Machine-learning estimates, not calculations

Fm-3m NiO(100) on F-43m HoNiSb(110) by ML-predicted r²SCAN+rVV10 → ideal work of separation (W_sep) 1.31 J/m²
ZrGe(110) (Pnma)/ZrTe(10-10) (P-6m2) by ML-predicted r²SCAN+rVV10 → ideal work of separation (W_sep) 1 J/m²